Co–Hf–Zr glass (80 at.% Co, 12 at.% Hf and 8 at.% Zr) by ML-r2SCAN meta-GGA (remark: a learned potential made the glass; the modulus is about 15% above a fully relaxed glass's) -> Young's modulus 141 GPa
amorphous ZnWInSnOx (Zn:W:In:Sn = 39:31:22:8) by ML-r2SCAN+rVV10 (remark: a learned potential made the glass) -> Young's modulus 72 GPa